Estimates from a network trained on simulations for known or invented materials (not calculations).

Calculations on Cu1 Ti8 in I4/mmm with ML-DFT (r2SCAN) yield a resistivity times mean free path along best axis of 13.1 ×10⁻¹⁶ Ω m².
With ML-r2SCAN+U, we obtain for As2 Eu1 O8 Rh1 in C2/c a lowest plasma frequency of 0.14 eV.
Calculations on As2 C1 Cl1 F1 in P3m1 with ML-r2SCAN+rVV10 shifted to the HSE06 gap yield a birefringence at long wavelengths of 0.49.
Calculations on Al1 Bi1 F6 in P-1 with ML-r2SCAN+U yield a hole density of states mass of 5.4 m_e.